Estimated by a model fitted to DFT

- monoclinic HfO2 (P21/c), interstitial Cr next to interstitial O: ML-HSE06 (remark: shallow levels aren't counted) (−/2−) double acceptor level above the valence band 4.33 eV